Estimates, from a fitted model

Table. ML-estimated band-gap energy [eV].
Tl2SiO3 3.2
In2B(PS4)3 3.2
Gd4Se3O4 1.8
Ba1.6Sr0.4CdTeO6 3.5
CaY2Ti3O10 3.4
FeWSe4 0.8
CaSc2Se4 1.8
Cs2LiGaCl6 5.7